Surrogate-model predictions

* ZnTe in F-43m, Au atom at an interstitial site in charge state +1, zinc-blende: surrogate HSE06 diffusion barrier 0.38 eV
* Rh in Fm-3m, arsenic hopping via vacancies, fcc, on Rh's site, paired with a vacancy of Rh: ML-r2SCAN hopping barrier for long-range diffusion 1.43 eV
* SiC, -2 state of N(i), 4H: ML-predicted HSE06 activation energy for migration 2.08 eV
* ZrO2 in P21/c, Cr migration by the interstitial mechanism, monoclinic, charge +4: surrogate r2SCAN migration barrier 2.13 eV
* rock-salt MgO, Ge_i [+4]: ML-predicted r2SCAN rate-limiting migration barrier 2.37 eV
* quartz-type GeO2, interstitial Ag atoms in charge state +2: surrogate r2SCAN migration barrier 0.33 eV
* zinc-blende GaSb, Br_i, q = +1: ML-r2SCAN diffusion barrier 1.03 eV
* LiTaO3, I_i with charge -1, rhombohedral: estimated r2SCAN activation energy for migration 1.33 eV
* monoclinic HfO2, Cr_int(+1): ML-estimated HSE06 migration barrier 2.93 eV
* CdTe in F-43m, Bi migration by the interstitial mechanism, zinc-blende, charge +2: surrogate r2SCAN diffusion barrier 0.98 eV
* BeO in P63mc, interstitial As diffusion, wurtzite, charge -1: ML-r2SCAN migration barrier 1.36 eV
* silicon, interstitial Se, q = 0: surrogate r2SCAN diffusion barrier 1.42 eV
* Y3Al5O12, interstitially diffusing N in charge state +1, garnet: ML-predicted r2SCAN activation energy for migration 1.23 eV
* anatase TiO2, Re(i), q = +4: ML-predicted r2SCAN activation energy for migration 1.87 eV
* fluorite-type NiSi2, C substituting Si and migrating via a Si vacancy: surrogate r2SCAN rate-limiting migration barrier 1.72 eV
* GaP, interstitial W, q = 0, zinc-blende: ML-estimated HSE06 rate-limiting migration barrier 1.33 eV
* Sc2O3, Lu_Sc-V_Sc pair in charge state -3, bixbyite: ML-predicted r2SCAN migration energy 2.82 eV
* ZnO, interstitial Mn atoms, q = +4, wurtzite: ML-r2SCAN diffusion barrier 1.34 eV
* BAs in F-43m, Hf migration by the interstitial mechanism, zinc-blende, charge +2: ML-estimated r2SCAN migration enthalpy 2.53 eV
* AlAs in F-43m, interstitial Mo diffusion, zinc-blende, charge +3: surrogate HSE06 migration barrier 1.92 eV
* orthorhombic YF3, interstitial Ga atom carrying total charge +3: ML-predicted r2SCAN migration energy 1.59 eV
* GaN, Cr interstitial, q = +4, wurtzite: ML-estimated r2SCAN migration barrier 1.8 eV
* GaAs in F-43m, Br migration by the vacancy mechanism, zinc-blende, on As's site, paired with a vacancy of As, charge +3: ML-predicted r2SCAN diffusion barrier 2.49 eV
* β-Ga2O3, Br on interstitial sites with charge +3: estimated r2SCAN migration energy 0.64 eV
* rhombohedral YOF, Si in interstitial configuration with charge +4: estimated r2SCAN migration barrier 2.23 eV
* Si2N2O in Cmc21, In migration by the interstitial mechanism, orthorhombic, charge +3: ML-estimated r2SCAN migration barrier 1.05 eV
* TiN, vacancy-assisted Br on N sites (with V_N), rock-salt: ML-predicted r2SCAN diffusion barrier 3.52 eV
* In2O3 in Ia-3, migration of interstitial H, bixbyite, charge +1: surrogate r2SCAN migration energy 0.96 eV
* SnO2 in P42/mnm, interstitially diffusing C in the 0 charge state, rutile: ML-predicted r2SCAN migration barrier 1.51 eV
* α-Al2O3, Mn interstitial, q = +2: ML-r2SCAN diffusion barrier 3.51 eV
* Ge in Fd-3m, interstitial chlorine diffusion, diamond-cubic, charge -1: ML-predicted r2SCAN migration barrier 1.11 eV
* CaF2 in Fm-3m, As on interstitial sites in the +1 charge state, fluorite-type: ML-predicted HSE06 rate-limiting migration barrier 1.16 eV